Calculated results with some random noise added

Crystal & Symmetry & Case & Functional & Remark & Result \\
\hline
zinc-blende CdTe & - & N atom at an interstitial site in the 0 charge state, unpaired electrons: 1 & approximate r2SCAN & The search reached its limit of time before it had tried every likely hop, so a lower path is likelier than usual & migration barrier (in all three dimensions) 1.14 eV \\
TaN & P6̄m2 & tantalum-vacancy-assisted migration of tantalum-site vanadium, WC-type & approximate r²SCAN & - & migration barrier (within the (0 0 1) plane) 3.56 eV \\
hexagonal La2O3 & - & Ga_La bound to a nearest-neighbour La vacancy [-3] & approximate HSE06 & - & activation energy for migration (within the (0 0 1) plane) 1.53 eV \\
wurtzite ZnO & - & Ga_Zn + V_Zn complex carrying total charge -1 & approximate r2SCAN & - & migration barrier (within the (0 0 1) plane) 1.23 eV \\
wurtzite AlN & - & interstitial Si atoms in the 0 charge state & approximate r2SCAN & - & hopping barrier for long-range diffusion (within the (0 0 1) plane) 0.52 eV \\
Ru & P63/mmc & vacancy-mediated Co_Ru (V_Ru partner), hcp & approximate r2SCAN & - & migration energy (in all three dimensions) 1.63 eV \\
orthorhombic Si2N2O & - & P on interstitial sites [-1] & approximate r2SCAN & - & migration energy (along [0 0 1]) 1.56 eV \\
zinc-blende AlAs & - & O_int(-2) & approximate r2SCAN & - & migration energy (in all three dimensions) 2.62 eV \\